Surrogate-model predictions

Calculations on AlZr₂HoO₈ (#123) with ML-r2SCAN+U yield a static εr of 25.7.
Calculations on amorphous Co84P11Y5 with ML-r2SCAN (remark: a learned potential made the glass) yield a formation energy of -0.07 eV atom⁻¹.
Calculations on Mn₁₆NaO₃₂ (#6) with ML-r2SCAN+U yield a shear modulus G of 53 GPa.
Calculations on PdMg₂Na₂H₆ (#62) with ML-r2SCAN yield a valence-band hole effective mass of 0.88 m₀.